Estimates for ideal, clean interfaces

Crystal & Theory & Remark & Result \\
\hline
trigonal tellurium(10$\bar{1}$0) on tetragonal lanthanum oxytelluride (103) & ML-r²SCAN+rVV10 & - & ideal work of separation (W$_{sep}$) 0.49 J/m^2 \\
cubic dititanium carbide (100) on monoclinic lithium orthotantalate (001) & ML-r²SCAN+rVV10 & this method failed a lab check: work of separation & ideal work of separation (W$_{sep}$) 2.9 J/m^2 \\
strontium(111)/yttrium orthoaluminate (100) (orthorhombic perovskite type) stack & ML-r²SCAN+rVV10 & this method failed a lab check: a work of adhesion's change between two substrates & separation work 1.06 J/m^2 \\
orthorhombic ditungsten carbide (010) on cubic Cu$_{3}$Au(110) & ML-r²SCAN+rVV10 & - & ideal work of separation (W$_{sep}$) 3.64 J/m^2 \\
Pbca PdSe2(001) on Pnnm FeP2(101) & ML-r²SCAN+rVV10 & - & ideal work of separation (W$_{sep}$) 1.24 J/m^2 \\
hexagonal molybdenum monocarbide (10$\bar{1}$0) on orthorhombic indium vanadate (011) & ML-r²SCAN+rVV10 & this method failed a lab check: work of separation & ideal work of separation (W$_{sep}$) 1.29 J/m^2 \\
rhombohedral sodium lutetium sulfide (10$\bar{1}$4) on cubic magnesium silicide (111) & ML-r²SCAN+rVV10 & - & ideal work of separation (W$_{sep}$) 0.79 J/m^2 \\
Cmcm Ta3N5(001) on Fm-3m CdF2(111) & ML-r²SCAN+rVV10 & - & ideal work of separation (W$_{sep}$) 1.2 J/m^2 \\
Fm-3m ZrB12(111) on Pm-3m TmAu(111) & ML-r²SCAN+rVV10 & - & ideal work of separation (W$_{sep}$) 3.67 J/m^2 \\
cubic ScPd$_{3}$(111) on monoclinic molybdenum dioxide (10$\bar{1}$) & ML-r²SCAN+rVV10 & - & ideal work of separation (W$_{sep}$) 2.16 J/m^2 \\
rhombohedral bismuth telluride (0001) on trigonal BaMg$_{2}$P$_{2}$(0001) & ML-r²SCAN+rVV10 & - & ideal work of separation (W$_{sep}$) 0.54 J/m^2 \\
aluminum(001)/Sr-terminated strontium zirconate (101) (orthorhombic perovskite type) stack & ML-r²SCAN+rVV10 & this method failed a lab check: a work of adhesion's change between two substrates & separation work 1.07 J/m^2 \\